However they are worded, all statements below give machine-learned estimates of the named method's results, not calculations or measurements. Some random noise has been added.

The value we adopt for the ML-estimated r2SCAN separation energy per unit area (after relaxation, impurity kept on the side that minimizes the energy) of the NiAl(110)-on-N-ended Ta2N(-12-11) (ε-Fe2N structure) interface carrying F at an areal density of 13.7 nm^-2 (remark: not checked against measurements) is 0.3 J/m2.
As for an overlayer of Sn(100) on B-ended aluminium diboride-type HfB2(0001) with 4.9 atoms/nm² of F at the buried interface (remark: not checked against measurements), the interfacial work of separation with ML-estimated r2SCAN comes out at about 1.01 J/m².
For the pair binding energy (energy of the isolated neutral defects minus that of the neutral pair) for the Co adatom adjacent to the Te-on-Se substitution in monolayer WSe2, the ML-estimated HSE06 value is about 0.9 eV.
What does ML-estimated HSE06 give for the neutral-state binding energy of the Cr interstitial adjacent to Zn occupying one Ge site in Ge? 1.7 eV.
According to ML-estimated HSE06, the pair binding energy (neutral charge states, negative if unbound) for the nearest-neighbour configuration of interstitial Ru and Bi substituting for O in SrTiO3 equals 2.6 eV.
For a system consisting of a dopant-vacancy complex of composition N2Zn2V in silicon, the ML-estimated HSE06 cluster binding energy (isolated neutral vacancy and dopants minus the neutral cluster) is 8.0 eV.
When Sn on the Si sublattice and a substitutional Cr atom in adjacent positions in the Si (Fd-3m) lattice (remark: all defects neutral) is treated with ML-estimated HSE06, the pairwise binding energy is 0.1 eV.
According to ML-estimated r2SCAN, the solute segregation energy (energy with the dopant at its preferred interface site less that with it in the semiconductor) for a substitutional C atom at the interface of Ge(001) with an overlayer of Y (remark: an idealized interface) equals -1.6 eV.
Note on a pair of adjacent defects in rutile GeO2 comprising an extra B atom between lattice sites and the Bi-on-Ge substitution: pair binding energy (energy of the isolated neutral defects minus that of the neutral pair) with ML-estimated HSE06 is 0.62 eV.
According to ML-estimated r2SCAN+rVV10, the relaxed adhesion energy (work per area to split the interface, minimized over which surface keeps the impurity) for Pt(111) on B-type pentoxide-type Nb2O5(111) with a sheet density of 1.4e15 F atoms per cm² trapped beneath the film (remark: this method failed a lab check: a work of adhesion's change between two substrates) equals about 0.96 J/m².
The short answer is that the ML-estimated r2SCAN segregation energy (dopant energy at the best interface site minus that inside the semiconductor) for the Hf2Cu/Si(110) heterointerface hosting one Li atom in an interstitial position (remark: an idealized interface) is about -0.61 eV.
For Fe at an interstitial site as a nearest neighbour of a single F interstitial in rutile TiO2 (remark: all defects neutral), we find the ML-estimated HSE06 pairwise binding energy to be 2.9 eV.
Going by ML-estimated HSE06, the total binding energy (neutral cluster relative to all its separate neutral parts, positive if bound) for a dopant-vacancy complex of composition B3V in Ge should be 0.1 eV.
Using ML-estimated r2SCAN+rVV10, we find that the relaxed separation work for the Au(001)/TaB(101) (CrB structure) boundary decorated with 6.4 atoms/nm² of S (remark: this method has passed no lab check, and failed one on pairs that react) is about 0.8 J/m².
For the nearest-neighbour pair of interstitial F and substitutional H on the O site in polar orthorhombic HfO2 (remark: all defects neutral), the ML-estimated HSE06 pair binding energy is about 2.4 eV.
Within ML-estimated r2SCAN+rVV10, the relaxed work of separation (impurity left on the energetically preferred surface) for the Au(001)/TaN-ended ε-Fe2N-type Ta2N(10-11) interface with 7.8e14 O atoms per square centimetre (remark: this method has passed no lab check, and failed one on pairs that react) comes to 0.5 J/m2.
The ML-estimated r2SCAN number for the work of adhesion (energy per area to part the interface into relaxed surfaces, leaving the impurity where the energy is lower) of orthorhombic perovskite-type YAlO3(100) covered first with 5.3e14 atoms/cm² of C and then with In(101) (remark: not checked against measurements) is about 0.4 J/m².
At the ML-estimated r2SCAN+rVV10 level, the relaxed interfacial work of separation for the RuAl(110)/rhombohedral perovskite-type LaAlO3(10-14) stack with 1.2e15 F atoms per square centimetre between the layers (remark: this method failed a lab check: a work of adhesion's change between two substrates) is 1.6 J/m2.
